orthorhombic Ag4AuBa5O5Tl2 (space group Cmcm) was studied in ML-r2SCAN meta-GGA, where its ρ_calc equals 7.79 g/cc.
Within ML-r²SCAN+rVV10, tetragonal Pd5Bi3 intermetallic (space group P4/ncc) is found to have a ρ_calc of 12.5 g/cc.
Within ML-r2SCAN meta-GGA, rhombohedral Ca2EuV2O8 (calcium europium vanadium oxide) (space group R-3m) is found to have a ρ_calc of 4.49 g/cc.
Within ML-r2SCAN meta-GGA, Sr2RuIrZn6 (space group R-3m) is found to have a ρ_calc of 6.79 g/cc.
Within ML-r2SCAN meta-GGA, triclinic H35C26N5O11 (space group P-1) is found to have a ρ_calc of 1.44 g/cc.
tetragonal In3La5MgNiPt2 (space group P-4m2) was studied in ML-GGA-PBEsol, where its ρ_calc equals 8.18 g/cc.
Within ML-r2SCAN meta-GGA, orthorhombic Zr2Ir3Zn intermetallic (space group I212121) is found to have a ρ_calc of 13.8 g/cc.
Within ML-r²SCAN+rVV10, monoclinic RbFrSnSe3 (rubidium francium tin selenide) (space group P21/m) is found to have a ρ_calc of 4.75 g/cc.